Calculated results with some random noise added

| Formula | Symmetry | System | Functional | Remark | Result |
|---|---|---|---|---|---|
| alpha-OSn | P4/nmm, tetragonal | substitutional Ga on the Sn site neighboring substitutional K on the Sn site (GaSn–KSn) | approximate HSE06 hybrid DFT | - | binding energy for (Ga_Sn-K_Sn)^2- from Ga_Sn^1- + K_Sn^1- (energy cost of separating the pair) -0.1 eV |
| wurtzite GaN | P63mc | Ca on Ga's site next to Mg on Ga's site | approximate HSE06 hybrid DFT | - | binding energy for Fermi level at the conduction band minimum (energy cost of separating the pair) -0.95 eV |
| Si | - | substitutional S neighboring substitutional Zn (SSi–ZnSi) | approximate HSE06 hybrid DFT | - | binding energy for Fermi level in the middle of the gap (energy cost of separating the pair) 2.71 eV |
| orthorhombic HfO2 | Pca21, orthorhombic | substitutional N on the O site neighboring a vacancy on the O sublattice (NO–VO) | approximate HSE06 hybrid DFT | the host may rearrange around N_O–v_O(+7); N_O–v_O(+7) may not be converged; the host may rearrange around N_O(+5); N_O(+5) may not be converged; a level of N_O–v_O may be missing | binding energy for (N_O-V_O)^7+ from N_O^5+ + V_O^2+ (energy cost of separating the pair) -0.85 eV |
| 3C-CSi | - | substitutional N on the C site neighboring a vacancy on the Si sublattice (NC–VSi) | approximate HSE06 hybrid DFT | v_Si can rearrange into a lower defect | binding energy for (N_C-V_Si)^0 from N_C^1+ + V_Si^1- (energy cost of separating the pair) 1.62 eV |
| zircon (O4SiZr) | - | substitutional F on the O site neighboring substitutional F on the O site (FO–FO) | approximate HSE06 hybrid DFT | - | binding energy for (F_O-F_O)^2+ from F_O^1+ + F_O^1+ (energy cost of separating the pair) -0.19 eV |
| α-quartz O2Si | P3221, trigonal | substitutional B on the Si site neighboring substitutional Mg on the Si site (BSi–MgSi) | approximate HSE06 hybrid DFT | B_Si–Mg_Si(-3) may not be converged | binding energy for (B_Si-Mg_Si)^3- from B_Si^1- + Mg_Si^2- (energy cost of separating the pair) -2.03 eV |
| zinc-blende GaSb | F-43m | Sb vacancy | approximate HSE06 hybrid DFT | v_Sb(-1) can rearrange into a lower defect; v_Sb(-2) can rearrange into a lower defect; v_Sb can rearrange into a lower defect; at or just beyond a band edge in HSE06 | double acceptor level (2-/1-) above E_v 0.28 eV |